Machine-learning estimates, not calculations

When C2/m Nb6C5(021) on P63/mmc MnSb(10-11) is calculated with ML-predicted r2SCAN+rVV10, the W$_{sep}$ is 2.6 J/m².